1. CdTiS3 (P63/mmc): ML-r2SCAN+rVV10 predicted energy gap 0.00 eV
2. Li4ZrTiP4 (P-3m1): ML-r2SCAN predicted energy gap 0.00 eV
3. tantalum mercury bismuth fluoride (TaHgBiF₈) (R3̄): ML-r2SCAN predicted energy gap 3.36 eV
4. C₉H₉Br₃ (P1̄): ML-r2SCAN+rVV10 predicted energy gap 3.66 eV
5. Y₃Zn₃Pd₂ intermetallic (Cmcm): ML-r2SCAN predicted energy gap 0.00 eV
6. Mg₂CuSiMo₂O₉ (R3̄): ML-r2SCAN predicted energy gap 0.19 eV
7. Mn₄Ru intermetallic (Cmmm): ML-r2SCAN predicted energy gap 0.00 eV
8. magnesium mercury sulfide (MgHgS₂) (Cm): ML-r2SCAN predicted energy gap 1.47 eV
9. Co5Si2Ge3Te20 (Cmc21): ML-r2SCAN predicted energy gap 0.00 eV
10. CaSnSiO₄·H₂O (P2₁/c): ML-r2SCAN+U predicted energy gap 3.71 eV
11. Ba₈AuSn₂ intermetallic (C2/m): ML-r2SCAN predicted energy gap 0.00 eV
12. Al₂GeSe₄ (C2/m): ML-r2SCANh predicted energy gap 1.16 eV